Machine-learning estimates for known or invented materials (not first-principles results).

[ML-GGA-PBEsol] orthorhombic Sb4GeTe3 (space group Cmmm, #65), (010) face: surface energy = 0.3 J/m²
[ML-GW (G₀W₀@r2SCAN)] rhombohedral CdK4Rb2P2Te (space group R-3m, #166): estimated band gap = 2.2 eV
[ML-HSE06+SOC] AlAs1−xPx (x = 0.625)/AlAs1−xPx (x = 0.9375) heterojunction on a (001) GaAs substrate (remark: this method failed a lab check): electron barrier from the first layer into the second = -0.1 eV
[ML-r2SCAN+rVV10] tetragonal ordered InSb0.5P0.5 (space group I-42d, #122), (110) face, from the bulk band edges: ionization potential = 5.0 eV
[ML-r²SCAN] HfO2/FeCd interface (remark: a learned potential made the glass; this method failed a lab check): effective work function = 3.8 eV
[ML-r2SCAN+U] CuCoTeO6 (space group Pc): mean electron mass = 5 electron masses
[ML-r2SCAN+rVV10, without spin-orbit coupling, averaged at 300 K, over all directions] tetragonal ordered Cd0.5Hg0.5Se (space group I-42d, #122): mean hole mass = 0.7 mₑ
[ML-r²SCAN] melt-quenched amorphous Zr46Mg45Ta9 (at.%) (remark: a learned potential made the glass; the modulus is about 15% above a fully relaxed glass's): Young's modulus = 62 GPa